Learned estimates of DFT results for known or invented materials.

Ag2 Cu1 Sb2 Te6 Y16 (Imm2) by ML-PBEsol => formation energy -0.9 eV/atom
KNbO3/CaTiO3 on CaZrO3(001) by an ML model of a dielectric-dependent hybrid + spin-orbit coupling (remark: this method failed a lab check) => electron barrier from the first layer into the second 0.7 eV